The (100) surface of Ho6ScSe8 in Fm-3m was studied in ML-DFT-r2SCAN, where its surface energy equals 0.5 J/m².

Within ML-r2SCAN+rVV10, Ge1 Te2(100) surface in #123 is found to have a surface energy of 0.2 J/m².

Within ML-DFT-r2SCAN, the (10-10) surface of ScAuAl in P-62c is found to have a surface energy of 1.7 J/m².

Ba1 Eu1 Na1 O9 Si3(001) surface in #19 was studied in ML-DFT-r2SCAN, where its surface energy equals 0.9 J/m².

Within ML-DFT-r2SCAN, Cu1 Ga1 Hg2 Se4(101) surface in #82 is found to have a surface energy of 0.3 J/m².

Within ML-DFT-r2SCAN, Ca2 Ge3 H1 Na1 O9(100) surface in #2 is found to have a surface energy of 0.7 J/m².

Cl1 S1 Sc1(11-20) surface in #160 was studied in ML-r2SCAN+rVV10, where its surface energy equals 0.7 J/m².

Within ML-DFT-r2SCAN, Cu1 In1 Mg2 Te4(101) surface in #82 is found to have a surface energy of 0.4 J/m².